Neural-network predictions for possibly hypothetical materials (not first-principles results)

Within ML-HSE06 hybrid DFT, the (-121) surface of AlTiTaO6 (P-1) (from the bulk band edges) is found to have an ionization potential (IP) of 8.63 eV.

the Sc₂GeS₄ (210) surface (Pnma, No. 62) (from the bulk band edges) was studied in ML-HSE06 hybrid DFT, where its ionization potential (IP) equals 5.94 eV.

the Ba₂TeP₂ (010) surface (P2₁/c, No. 14) (from the bulk band edges) was studied in ML-r2SCAN+rVV10, where its ionization potential (IP) equals 3.45 eV.

the MgRhF₅ (111̄) surface (C2/c, No. 15) (from the bulk band edges) was studied in ML-HSE06 hybrid DFT, where its ionization potential (IP) equals 8.65 eV.

the MgTa₂O₆ (001) surface (Pbcn, No. 60) (from the bulk band edges) was studied in ML-HSE06 hybrid DFT, where its ionization potential (IP) equals 8.87 eV.

The (100) surface of Bi(NO3)3 (P21/c) (from the bulk band edges) was studied in ML-r2SCAN+rVV10, where its ionization potential (IP) equals 8.60 eV.

Within ML-r2SCAN meta-GGA, the NaIrF₆ (31̄2̄1) surface (R3̄, No. 148) (from the bulk band edges) is found to have an ionization potential (IP) of 7.60 eV.

Within ML-HSE06 hybrid DFT, the α-Li₂ZnGeS₄ (100) surface (from the bulk band edges) is found to have an ionization potential (IP) of 7.07 eV.

The (310) surface of Al2GeSe (I-42d) (from the bulk band edges) was studied in ML-HSE06 hybrid DFT, where its ionization potential (IP) equals 5.49 eV.

Within ML-HSE06 hybrid DFT, the BaRuS₃ (101̄) surface (P2₁/c, No. 14) (from the bulk band edges) is found to have an ionization potential (IP) of 4.64 eV.

the C₂₁H₁₃CdSbO₄ (100) surface (P1̄, No. 2) (from the bulk band edges) was studied in ML-HSE06 hybrid DFT, where its ionization potential (IP) equals 6.25 eV.

Within ML-r2SCAN+rVV10, the Ge₂BAs₇Se₁₆ (1̄11) surface (P1̄, No. 2) (from the bulk band edges) is found to have an ionization potential (IP) of 5.53 eV.

Within ML-HSE06 hybrid DFT, the As₉TaO₂₅ (120) surface (I4̄, No. 82) (from the bulk band edges) is found to have an ionization potential (IP) of 10.12 eV.

the CdGa₂S₄ (100) surface (I4̄, No. 82) (from the bulk band edges) was studied in ML-HSE06 hybrid DFT, where its ionization potential (IP) equals 7.87 eV.

Within ML-r2SCAN meta-GGA, the Mg₂Cu₂IrO₆ (101̄) surface (C2/m, No. 12) (from the bulk band edges) is found to have an ionization potential (IP) of 4.73 eV.

The (010) surface of Ba3CrN4 (Pmn21) (from the bulk band edges) was studied in ML-r2SCAN meta-GGA, where its ionization potential (IP) equals 1.90 eV.

the CsSmCdTe₃ (010) surface (Cmcm, No. 63) (from the bulk band edges) was studied in ML-HSE06 hybrid DFT (remark: 4f levels left out), where its ionization potential (IP) equals 3.22 eV.

the GaLa₂CuSe₄ (021) surface (Cmcm, No. 63) (from the bulk band edges) was studied in ML-r2SCAN+rVV10, where its ionization potential (IP) equals 4.96 eV.

Within ML-r2SCAN+U, the (11-1) surface of FeSe2O5 (C2/c) (from the bulk band edges) is found to have an ionization potential (IP) of 5.21 eV.

the BaGeF₆ (101̄7) surface (R3̄m, No. 166) (from the bulk band edges) was studied in ML-HSE06 hybrid DFT, where its ionization potential (IP) equals 10.61 eV.

Within ML-r2SCAN meta-GGA, the SnSi₅ (0001) surface (P3̄m1, No. 164) (from the bulk band edges) is found to have an ionization potential (IP) of 4.35 eV.

the La₂GaRuO₆ (001) surface (P2₁/c, No. 14) (from the bulk band edges) was studied in ML-r2SCAN meta-GGA, where its ionization potential (IP) equals 3.41 eV.

Within ML-HSE06 hybrid DFT, the (20-1) surface of Ba7CaGa32O56 (C2) (from the bulk band edges) is found to have an ionization potential (IP) of 7.44 eV.

the SrS₂ (100) surface (I4/mcm, No. 140) (from the bulk band edges) was studied in ML-HSE06 hybrid DFT, where its ionization potential (IP) equals 4.49 eV.